FrI4In (P2_1/c, No. 14) | ML-r2SCAN+rVV10 shifted to the HSE06 gap | theoretical maximum power conversion efficiency of a 0.5 μm thick solar cell from direct absorption: 1.6 %
Cl6MgSrTl2 (R-3, No. 148) | ML-r2SCAN+rVV10 shifted to the HSE06 gap | theoretical maximum power conversion efficiency of a 0.5 μm thick solar cell from direct absorption: 0.0 %
Nb4O15Sr5 (P-3m1, No. 164) | ML-r2SCAN shifted to the HSE06 gap | theoretical maximum power conversion efficiency of a 0.5 μm thick solar cell from direct absorption: 0.0 %
Be2F7Na2Rb (P2_1/c, No. 14) | ML-r2SCAN shifted to the HSE06 gap | theoretical maximum power conversion efficiency of a 0.5 μm thick solar cell from direct absorption: 0.0 %
ErIn2O6Y (R3c, No. 161) | ML-r2SCAN shifted to the HSE06 gap | theoretical maximum power conversion efficiency of a 0.5 μm thick solar cell from direct absorption: 0.1 %
C14H14IN3O2 (P-1, No. 2) | ML-r2SCAN+rVV10 shifted to the HSE06 gap | theoretical maximum power conversion efficiency of a 0.5 μm thick solar cell from direct absorption: 1.6 %
C6H8RuO4 (C2/c, No. 15) | ML-r2SCAN+rVV10 shifted to the HSE06 gap | theoretical maximum power conversion efficiency of a 0.5 μm thick solar cell from direct absorption: 0.1 %
Br4KMoO (P2_1/c, No. 14) | ML-r2SCAN+U+rVV10 shifted to the HSE06 gap | theoretical maximum power conversion efficiency of a 0.5 μm thick solar cell from direct absorption: 14.0 %
InSiTe (R-3m) | ML-r2SCAN+rVV10 shifted to the HSE06 gap | theoretical maximum power conversion efficiency of a 0.5 μm thick solar cell from direct absorption: 19.9 %
Ba4O12Re2Ru (R-3m, No. 166) | ML-r2SCAN shifted to the HSE06 gap | theoretical maximum power conversion efficiency of a 0.5 μm thick solar cell from direct absorption: 26.8 %
Tl2FeVF6 (I4/mmm) | ML-r2SCAN+U shifted to the HSE06 gap | theoretical maximum power conversion efficiency of a 0.5 μm thick solar cell from direct absorption: 3.3 %
Ag2AsO6V (C2/m, No. 12) | ML-r2SCAN shifted to the HSE06 gap | theoretical maximum power conversion efficiency of a 0.5 μm thick solar cell from direct absorption: 2.1 %